triclinic AgNb2Br12 (space group No. 2) by ML-r²SCAN+rVV10 and HSE06 → total (electronic + ionic) dielectric constant 8.3
RaIr2O6 (space group P-31m), neutral O vacancy, O-rich by ML-r²SCAN → energy of formation 2.93 eV
ML SnSe2 on a Fe (110) electrode by ML-r²SCAN+rVV10 → W_ad (unrelaxed) 5.06 J/m2
monoclinic barium disilicate, substitutional C impurity at the O site by ML-r²SCAN with HSE06 band edges (remark: further charges may be stable) → (1-/0) CTL above the VBM 3.76 eV
KTiAg3MoS7 (space group P-1) by ML-r²SCAN+rVV10 → effective mass of holes 0.98 m0
orthorhombic Ba5Bi3O (space group No. 69) by ML-r²SCAN → bulk modulus K 28.0 GPa
amorphous SiO2/HfO2 interface modified by an oxide layer of 75 at.% Mg and 25 at.% Yb on a cation basis by ML-r²SCAN (remark: a learned potential made the glass; this method failed a lab check; the HfO2 is largely crystalline) → ΔV_th -0.333 V
orthorhombic Np2Al10Co3Ge9 (space group No. 71) by ML-r²SCAN → shear modulus 72 GPa
glassy SnInWOx (Sn:In:W = 73:16:11) by ML-r²SCAN with HSE06's shift (remark: a learned potential made the glass; this method failed a lab check) → predicted Tauc gap energy E_T 2.86 eV
monoclinic LaInGeS4 (space group No. 4), substitutional Zn impurity at the Ge site by ML-r²SCAN+rVV10 with HSE06 band edges (remark: further charges may be stable) → (1-/0) CTL above the VBM 0.45 eV
Ti7Sn7O26 (space group Cm) by ML-r²SCAN+U → effective mass of holes 3.7 m0
RbBeScSe3 (space group Cmcm) by ML-r²SCAN+rVV10 → shear modulus 22.9 GPa